Estimates, from a fitted model

Columns: ML-estimated heat conductivity [W/(m K)]; ML-estimated bulk modulus K [GPa]
MgBiSCl2 is 0.9 39
Ge0.77Sn0.23 is 8 68
NaInTe1.98S0.02 is 0.72 21
MnZrBi3 is 3.9 47
Na2YDyF8 is 3.4 74
PbCdK is 7.2 21
AgSe3 is 0.49 28
Zr0.7Ti0.3InSb is 12 80
ZnSiP1.58As0.42 is 12 90
Eu2Si2O7 is 5.0 130
RuPO4 is 9 100
Sn2Yb4Na2O11 is 3.8 130
Y9Sb5Se6O17 is 2.2 90
scandium sesquiselenide (Sc2Se3) is 2.9 56
Sr3Sc2Ge3O12 is 3.5 130
V2HfBaO8 is 2.9 56
TlNa3Cl4 is 1.2 21
RhOCl (#59) is 15 39
RbP0.95Se3Br0.05 is 0.77 14
Ca1.004Mg0.982Fe0.0109Ni0.0001Mn0.003C2O6 is 5.7 100
IrSn3 is 9 110
Zr2PtS6 is 14 44
Hf0.9Ti0.1CoSb is 9 140
Pd0.3Zn0.7S (#160) is 3.4 72
Li2YCu4O6 is 3.2 100
Pr0.5La0.5F3 is 2.2 90
FeCsSe2 is 1.9 20
Ir0.67Se0.6Te1.4 is 3.4 79
Cs2NaErBr6 is 0.51 17
BiAg3Se3 (#198) is 0.23 32
Cu1.746Li0.054Se is 1.5 77
Ti3EuCs3O9 is 1.9 67